# Neural-network predictions for materials that may not exist

1. tetragonal S7Sr3Th2 (I4/mmm): ML-DFT-HSE06 predicted band gap 2.15 eV